Estimates for ideal, clean interfaces

Fm-3m K2Se(110) on R-3m SrCeN2(10-14) by estimated r2SCAN+rVV10 => work of separation (WoS) 0.67 J m⁻²
WB(001) [I41/amd]/CaCd2P2(0001) [P-3m1] stack by estimated r2SCAN+rVV10 (remark: this method failed a lab check: work of separation) => work of separation (WoS) 1.17 J m⁻²
ErMg(110) [Pm-3m]/Si3Ge(112) [P-4m2] [diamond structure (110)] stack by estimated r2SCAN+rVV10 (remark: this method failed a lab check: work of separation) => work of separation (WoS) 3.03 J m⁻²
LaSe(100) [Fm-3m]/LaBO3(100) [Pnma] stack by estimated r2SCAN+rVV10 (remark: this method failed a lab check: work of separation) => work of separation (WoS) 1 J m⁻²
YSi2(10-11) [P6/mmm]/InSe(0001) [R3m] stack by estimated r2SCAN+rVV10 (remark: this method failed a lab check: work of separation) => work of separation (WoS) 0.3 J m⁻²
NdScO3(100) [Pnma]/BeTe(110) [F-43m] stack by estimated r2SCAN+rVV10 => work of separation (WoS) 1.71 J m⁻²
TaIr3(111) [Pm-3m]/Sr2Ru3O10(100) [C2/m] stack by estimated r2SCAN+rVV10 => work of separation (WoS) 2.1 J m⁻²
NbSb2(20-1) [C2/m]/NiMnSb(100) [F-43m] stack by estimated r2SCAN+rVV10 => work of separation (WoS) 2.16 J m⁻²